PdNp4Rh5 in #123 by ML-r2SCAN meta-GGA => interband ε2 (3 eV) 19